{"formula": "junction between β-Al1.5Ga0.5O3 and β-Ga2O3, strained to β-Ga2O3 (001)", "xc": "an ML model of a dielectric-dependent hybrid+SOC", "remark": "this method failed a lab check", "conduction band lineup (β-Ga2O3 measured from β-Al1.5Ga0.5O3) [eV]": -1.27}
{"formula": "MnAl2O4", "sg": "C2/m, #12", "case": "(110)-oriented surface", "xc": "ML-r2SCAN+U", "ionisation energy [eV]": 5.09}
{"formula": "Ba2HfZnSi6Ir5", "sg": "Cm, #8", "xc": "ML-r2SCAN", "shear modulus [GPa]": 56}
{"formula": "ZrTc2Ir14Pt7", "sg": "C2, #5", "case": "(001)-oriented surface", "xc": "ML-r2SCAN", "surface energy per unit area [J/m2]": 2.15}
{"formula": "YMn2Cr6FeNi26", "sg": "P4/mmm, #123", "xc": "ML-r2SCAN", "compression modulus [GPa]": 190}
{"formula": "junction between NaTaO3 and YScO3, strained to BiScO3 (001)", "xc": "an ML model of a dielectric-dependent hybrid+SOC", "remark": "this method failed a lab check", "conduction band lineup (YScO3 measured from NaTaO3) [eV]": 2.47}
{"formula": "AlGaN2(000-1)/C49-TiSi2 interface", "xc": "ML-r2SCAN with HSE06 band edges", "remark": "this method failed a lab check", "n-type barrier height [eV]": 1.56}
{"formula": "amorphous Sr67Ti33 oxide", "xc": "ML-r2SCAN with HSE06's shift", "remark": "a learned potential made the glass; this method failed a lab check", "estimated optical band gap E_g from the Tauc plot [eV]": 4.69}
{"formula": "BeGeSb2", "sg": "I-42d, #122", "case": "(101)-oriented surface, from the bulk band edges", "xc": "ML-HSE06", "ionisation energy [eV]": 4.43}
{"formula": "EuMg5", "sg": "P6/mmm, #191", "case": "europium–magnesium anti-site defect pair, charge: 0", "xc": "ML-r2SCAN", "E_f (close antisite pair) [eV]": 1.16}
{"formula": "fcc Au(111)/rhombohedral KPrO2(10-14) contact", "xc": "ML-r2SCAN+rVV10 with HSE06 band edges", "remark": "this method failed a lab check; 4f levels left out", "n-type barrier height [eV]": 3.21}
{"formula": "La3W4O16F", "sg": "P-1", "case": "W on La's site, in the growth that favours it most", "xc": "ML-r2SCAN with HSE06 band edges", "remark": "further charges may be stable", "defect formation energy with E_F halfway between the VBM and CBM [eV]": 2.02}
{"formula": "Cr5O8", "sg": "Imm2, #44", "xc": "ML-HSE06", "estimated band-gap energy [eV]": 0.73}
{"formula": "B in W at 750 K", "xc": "ML-r2SCAN", "Gibbs energy of GB segregation [eV]": -3.41}
{"formula": "ZrFe5P3", "sg": "Pnma, #62", "xc": "ML-r2SCAN", "intrinsic resistivity at 300 K [μΩ·cm]": 133}
{"formula": "Y12AlZn3Co8", "sg": "I4/mmm", "xc": "ML-r2SCAN", "shear modulus [GPa]": 44.6}
{"formula": "DyNiAl", "sg": "P63/mmc, #194", "xc": "ML-r2SCAN", "intrinsic resistivity at 300 K [μΩ·cm]": 32.3}
{"formula": "Te-Ge-Se glass (32 at.% Ge and 30 at.% Se, balance Te)", "xc": "an ML model of a learned potential", "mass density ρ_m [g/cm³]": 4.78}
{"formula": "Sr4As2Te", "sg": "I-42d, #122", "case": "H in an interstitial position", "xc": "an ML model of the study of a defect (r2SCAN, against HSE06's band edges)", "remark": "further charges may be stable", "defect formation energy at mid-gap under the most favorable growth conditions [eV]": 1.32}
{"formula": "I4/mmm Sr2TiO4(001) on I41/amd ScPO4(100)", "xc": "ML-r2SCAN+rVV10 with HSE06 band edges", "valence band lineup (Sr2TiO4 measured from ScPO4) [eV]": 1.85}
{"formula": "silicon barium yttrium oxide glass (Si0.61Ba0.21Y0.18O1.7)", "xc": "ML-r2SCAN+rVV10", "remark": "a learned potential made the glass", "material density [g/cm³]": 3.70}
{"formula": "amorphous Se83Sr10B7 oxide", "xc": "ML-r2SCAN+rVV10", "remark": "a learned potential made the glass", "Young's modulus [GPa]": 36.7}
{"formula": "OsBeGe", "sg": "Fdd2", "case": "Ge on Os's site", "xc": "ML-r2SCAN+rVV10 with HSE06 band edges", "remark": "further charges may be stable", "(0/-1) level relative to the valence band maximum [eV]": 0.55}
{"formula": "InGaP2(110)/VPt2 interface", "xc": "ML-r2SCAN", "γ_int [J/m2]": 0.57}
{"formula": "BaMgTl2Cr2", "sg": "P4/nmm, #129", "xc": "ML-r2SCAN", "unscreened plasma frequency [eV]": 2.71}
{"formula": "Y4O4ICl3", "sg": "P4mm", "xc": "ML-HSE06", "estimated band-gap energy [eV]": 4.60}
{"formula": "BaSrAg10", "sg": "Pmmm, #47", "xc": "ML-r2SCAN", "estimated band-gap energy [eV]": 0.00}
{"formula": "HfTa3Ir10Os2", "sg": "P4/mmm, #123", "xc": "ML-r2SCAN", "estimated band-gap energy [eV]": 0.00}
{"formula": "junction between In0.25Ga0.75As0.0625P0.9375 and GaP, strained to GaAs (001)", "xc": "ML-HSE06+SOC", "remark": "this method failed a lab check", "valence band lineup (In0.25Ga0.75As0.0625P0.9375 measured from GaP) [eV]": -0.07}
{"formula": "Si3Bi2Ge3O12", "sg": "P21/m, #11", "xc": "ML-HSE06", "ΔE_f [eV per atom]": -1.95}
{"formula": "amorphous K46Si29Hf13Zr12 oxide", "xc": "ML-r2SCAN+rVV10", "remark": "a learned potential made the glass", "energy of formation from the elements [eV per atom]": -2.96}
{"formula": "Sr3YAlO6", "sg": "R-3c, #167", "case": "neutral Sr-site vacancy, Sr-rich limit", "xc": "ML-r2SCAN+U", "formation energy E_f [eV]": 8.84}